{"formula": "Ca3MgGe2O8", "sg": "C2/c", "xc": "ML-r2SCAN", "effective mass of holes [m0]": 4}
{"formula": "ZrP2O6F2", "sg": "P-3m1", "xc": "ML-r2SCAN+rVV10", "effective mass of holes [m0]": 2.2}
{"formula": "HfNpF6", "sg": "R-3m", "xc": "ML-r2SCAN+U", "effective mass of holes [m0]": 12}
{"formula": "Li6MgAuI9", "sg": "P21", "xc": "ML-r2SCAN", "effective mass of holes [m0]": 2.1}
{"formula": "V4Np5P6Br5O40", "sg": "P-1, No. 2", "xc": "ML-r2SCAN", "effective mass of holes [m0]": 16}
{"formula": "ZnBa8As10", "sg": "Ibam, No. 72", "xc": "ML-r2SCAN+rVV10", "effective mass of holes [m0]": 1.0}
{"formula": "V4Sc2Ba4Rb4O19", "sg": "P3, No. 143", "xc": "ML-r2SCAN", "effective mass of holes [m0]": 8}
{"formula": "Mg2CuSO6", "sg": "C2/c, No. 15", "xc": "ML-r2SCAN", "effective mass of holes [m0]": 10}
{"formula": "GeS", "sg": "P212121, No. 19", "xc": "ML-r2SCAN", "effective mass of holes [m0]": 0.8}
{"formula": "HfFr2F6", "sg": "Fm-3m, No. 225", "xc": "ML-r2SCAN", "effective mass of holes [m0]": 15}
{"formula": "CsMgCoH6", "sg": "P312", "xc": "ML-r2SCAN", "effective mass of holes [m0]": 33}
{"formula": "UCdNa2S4", "sg": "P2/m, No. 10", "xc": "ML-r2SCAN", "effective mass of holes [m0]": 2.4}
{"formula": "K2AsF5", "sg": "Cmcm, No. 63", "xc": "ML-r2SCAN", "effective mass of holes [m0]": 11}
{"formula": "CdSrCl4", "sg": "I41/a, No. 88", "xc": "ML-r2SCAN+rVV10", "effective mass of holes [m0]": 5}
{"formula": "ordered Na0.8Cs0.2I", "sg": "I4/mmm, No. 139", "xc": "ML-r2SCAN+rVV10", "effective mass of holes [m0]": 1.8}
{"formula": "PbZn2F6", "sg": "P-31m", "xc": "ML-r2SCAN+U", "effective mass of holes [m0]": 1.3}
{"formula": "CuAl2O4", "sg": "Fd-3m", "xc": "ML-r2SCAN+U", "effective mass of holes [m0]": 2.4}
{"formula": "Re4Li2RbKO16", "sg": "C2/c, No. 15", "xc": "ML-r2SCAN", "effective mass of holes [m0]": 18}
{"formula": "C8H8INO", "sg": "P21/c, No. 14", "xc": "ML-r2SCAN+rVV10", "effective mass of holes [m0]": 5}
{"formula": "CeSrNa2F8", "sg": "P3m1, No. 156", "xc": "ML-r2SCAN", "effective mass of holes [m0]": 7}
{"formula": "Sr4N2IBr", "sg": "R-3m, No. 166", "xc": "ML-r2SCAN+rVV10", "effective mass of holes [m0]": 13}
{"formula": "Ge2Ta2O7", "sg": "Cmc21, No. 36", "xc": "ML-r2SCAN+rVV10", "effective mass of holes [m0]": 2.3}
{"formula": "Ag4InCr2VO8", "sg": "P1, No. 1", "xc": "ML-r2SCAN", "effective mass of holes [m0]": 4}
{"formula": "C18H15MnCl3P", "sg": "P-1, No. 2", "xc": "ML-r2SCAN+rVV10", "effective mass of holes [m0]": 31}
{"formula": "Si5B3H8N5", "sg": "I212121, No. 24", "xc": "ML-r2SCAN+rVV10", "effective mass of holes [m0]": 2.0}
{"formula": "Rb5ClF4", "sg": "C2/m, No. 12", "xc": "ML-r2SCAN+rVV10", "effective mass of holes [m0]": 5}
{"formula": "Ga2EuAs4I2", "sg": "P1, No. 1", "xc": "ML-r2SCAN+rVV10", "effective mass of holes [m0]": 13}
{"formula": "NaRbB2Cl8", "sg": "R-3m, No. 166", "xc": "ML-r2SCAN+rVV10", "effective mass of holes [m0]": 6}
{"formula": "ReMg2KN4", "sg": "Pmn21, No. 31", "xc": "ML-r2SCAN", "effective mass of holes [m0]": 3}
{"formula": "Al2CaO4", "sg": "P6122, No. 178", "xc": "ML-r2SCAN", "effective mass of holes [m0]": 4}
{"formula": "BiSr6As2I3", "sg": "C2/m, No. 12", "xc": "ML-r2SCAN+rVV10", "effective mass of holes [m0]": 1.8}
{"formula": "VTi3Ba4O12", "sg": "I4/mmm, No. 139", "xc": "ML-r2SCAN+U", "effective mass of holes [m0]": 5}